{"compound": "Ti2In5 on ZnS(001)", "method": "ML-DFT (r2SCAN)", "interfacial energy [J/m2]": 0.5}
{"compound": "FeSi-type PdGa(111) on a tetragonal KN3(112) substrate", "method": "ML-r2SCAN+rVV10 with HSE06 band edges", "remark": "this method failed a lab check", "electron Schottky barrier [eV]": 2.8}
{"compound": "TbHgSn", "space_group": "P63/mmc", "method": "ML-DFT (r2SCAN)", "ρ(300 K) [μΩ cm]": 59}
{"compound": "Bi8RuUTa6O32", "space_group": "P1", "method": "ML-r2SCANh", "formation energy [eV atom⁻¹]": -2.3}
{"compound": "amorphous Ga28Si22S30Se20", "method": "ML-r2SCAN with HSE06's shift", "remark": "a learned potential made the glass; this method failed a lab check", "estimated Tauc bandgap Eg [eV]": 1.7}
{"compound": "cubic GaP(110) covered by monoclinic PaCl5(11-1)", "method": "ML-r2SCAN+rVV10 with HSE06 band edges", "Ev(PaCl5) - Ev(GaP) [eV]": -2.4}
{"compound": "amorphous ZnO-In2O3-TeO2 (26.8 mol% TeO2 and 22 mol% In2O3, balance ZnO)", "method": "ML-r2SCAN+rVV10", "remark": "a learned potential made the glass", "energy of formation from the elements [eV atom⁻¹]": -1.6}
{"compound": "Os2HoSi2", "space_group": "No. 139", "method": "ML-r2SCAN, quasi-harmonic to first order", "αV/3 at 300 K (r2SCAN) [×10⁻⁶ K⁻¹]": 6}
{"compound": "CaSeF6", "space_group": "No. 148", "system": "(12-32) facet, from the bulk band edges", "method": "ML-hybrid DFT (HSE06)", "ionisation energy [eV]": 8.3}
{"compound": "zircon-type yttrium orthovanadate", "method": "ML-hybrid DFT (HSE06)", "ε∞": 3.8}
{"compound": "Ag6SiO8S", "space_group": "No. 141", "system": "Al(i)", "method": "an ML model of the study of a defect (r2SCAN, against HSE06's band edges)", "remark": "further charges may be stable", "E_form (mid-gap Fermi level, growth conditions favoring the defect) [eV]": 5.9}
{"compound": "KGeSi2As3", "space_group": "C2/m", "system": "(001) surface", "method": "ML-r2SCAN+rVV10", "ionisation energy [eV]": 3.7}
{"compound": "bct In(110) on a monoclinic NdS2(100) substrate", "method": "ML-r2SCAN+rVV10 with HSE06 band edges", "remark": "this method failed a lab check; 4f levels left out", "electron Schottky barrier [eV]": -0.3}
{"compound": "Cmcm Sr3Sn2O7(100) on P-3m1 AgScSe2(10-12)", "method": "ML-r2SCAN+rVV10", "remark": "this method failed a lab check", "work of separation (WoS) [J/m2]": 1.0}
{"compound": "Cs3InTi5O14H2", "space_group": "No. 9", "method": "ML-DFT (r2SCAN)", "formation energy [eV atom⁻¹]": -2.7}
{"compound": "HfGa2–GaN(000-1) interface", "method": "ML-DFT (r2SCAN)", "interfacial energy [J/m2]": 0.6}